Estimates for ideal, clean interfaces

At the surrogate r2SCAN+rVV10 level, RuB2(001) [Pmmn]/Cu2ZnSiS4(010) [Pmn2_1] (remark: this method failed a lab check: work of separation) shows a work of separation of 1.75 J/m².

At the surrogate r2SCAN+rVV10 level, YSi2(10-10) [P6/mmm]/CaSnO3(10-14) [R-3] (remark: this method failed a lab check: work of separation) shows a work of separation of 1.37 J/m².

At the surrogate r2SCAN+rVV10 level, Be(10-11) [P6_3/mmc]/MgI2(0001) [P-3m1] (remark: this method failed a lab check: work of separation) shows a work of separation of 0.21 J/m².

At the surrogate r2SCAN+rVV10 level, Re(0001) on Ta2C(01−12) (anti-CdI2 structure) (remark: this method has passed no lab check, and failed one on pairs that react) shows a work of separation of 4.36 J/m².

At the surrogate r2SCAN+rVV10 level, Al3Sc(111) deposited on Y-terminated YB2(0001) (remark: this method has passed no lab check, and failed one on pairs that react) shows a work of separation of 2.3 J/m².

According to surrogate r2SCAN+rVV10, Cmcm ScGe(001) on P63/mmc Ru(10-10) has a work of separation of 3.65 J/m².

At the surrogate r2SCAN+rVV10 level, V3Si(100) [Pm-3n]/CaMoO4(101) [I4_1/a] (remark: this method failed a lab check: work of separation) shows a work of separation of 1.73 J/m².

According to surrogate r2SCAN+rVV10, P-3m1 Ta2C(0001) on P63mc CdS(0001)A (remark: this method failed a lab check: work of separation) has a work of separation of 3.21 J/m².

According to surrogate r2SCAN+rVV10, F-43m InAs(110) on F-43m TbNiSb(110) has a work of separation of 1.63 J/m².

According to surrogate r2SCAN+rVV10, Yb3Si5(10-11) [P-62m]/BaZnF4(010) [Cmc2_1] (remark: this method failed a lab check: work of separation) has a work of separation of 0.71 J/m².

According to surrogate r2SCAN+rVV10, Ni(001) deposited on B-terminated ScB2(11−21) (remark: this method has passed no lab check, and failed one on pairs that react) has a work of separation of 4.89 J/m².

According to surrogate r2SCAN+rVV10, ZnRh2O4(100) [Fd-3m]/MgSiAs2(001) [I-42d] has a work of separation of 3.57 J/m².

At the surrogate r2SCAN+rVV10 level, La2BiO2(103) [I4/mmm]/TlBiTe2(0001) [R-3m] (remark: this method failed a lab check: work of separation) shows a work of separation of 0.41 J/m².

According to surrogate r2SCAN+rVV10, TiAl3(001) [I4/mmm]/BaB2Se6(001) [Cmce] (remark: this method failed a lab check: work of separation) has a work of separation of 1.81 J/m².

At the surrogate r2SCAN+rVV10 level, Co(100) [Fm-3m]/Ti9Se2(010) [Pbam] shows a work of separation of 3.48 J/m².

At the surrogate r2SCAN+rVV10 level, W(110) [Im-3m]/BaH2(100) [Pnma] (remark: this method failed a lab check: work of separation) shows a work of separation of 2.01 J/m².

According to surrogate r2SCAN+rVV10, Pt(100) [Fm-3m]/Sc5Ge3(10-10) [P6_3/mcm] has a work of separation of 5.35 J/m².

At the surrogate r2SCAN+rVV10 level, W(111) [Im-3m]/CoPt(101) [P4/mmm] shows a work of separation of 4.76 J/m².

At the surrogate r2SCAN+rVV10 level, Ga(010) on V2C(110) (ζ-Fe2N structure) (remark: this method has passed no lab check, and failed one on pairs that react) shows a work of separation of 3.29 J/m².

According to surrogate r2SCAN+rVV10, CdS(110) [F-43m]/HfSe3(10-1) [P2_1/m] has a work of separation of 0.38 J/m².

According to surrogate r2SCAN+rVV10, Ru(0001) on Ta-ended Ta2B(001) (CuAl2 structure) (remark: this method has passed no lab check, and failed one on pairs that react) has a work of separation of 5.88 J/m².

At the surrogate r2SCAN+rVV10 level, Fm-3m Ir(111) on I222 Ag2BaSnS4(001) (remark: this method failed a lab check: work of separation) shows a work of separation of 1.94 J/m².

According to surrogate r2SCAN+rVV10, LuMg(111) [Pm-3m]/AlN(0001)A [P6_3mc] (remark: this method failed a lab check: work of separation) has a work of separation of 3.83 J/m².

At the surrogate r2SCAN+rVV10 level, Pd(111) [Fm-3m]/Bi2Ru2O7(110) [Fd-3m] shows a work of separation of 2.05 J/m².

At the surrogate r2SCAN+rVV10 level, Ga2O3(100) [C2/m]/RbH(100) [Fm-3m] shows a work of separation of 0.67 J/m².

At the surrogate r2SCAN+rVV10 level, Pm-3m Cu3Au(100) on P21/m ZrSe3(001) (remark: this method failed a lab check: work of separation) shows a work of separation of 1.47 J/m².

At the surrogate r2SCAN+rVV10 level, VTc(111) [Pm-3m]/LaNi2(111) [Fd-3m] shows a work of separation of 3.16 J/m².

According to surrogate r2SCAN+rVV10, Re(10-11) [P6_3/mmc]/PtSe2(0001) [P-3m1] has a work of separation of 2.09 J/m².

According to surrogate r2SCAN+rVV10, Nb2Se(001) [C2/m]/Tc(0001) [P6_3/mmc] has a work of separation of 2.43 J/m².

At the surrogate r2SCAN+rVV10 level, P6422 TaSi2(10-11) on Pnma Fe3C(010) shows a work of separation of 4.44 J/m².

According to surrogate r2SCAN+rVV10, Fm-3m Rh(110) on Pbam Ru5Si3(110) has a work of separation of 4.93 J/m².

According to surrogate r2SCAN+rVV10, TaSb2(001) [C2/m]/Hf3Ge2(110) [P4/mbm] has a work of separation of 3.68 J/m².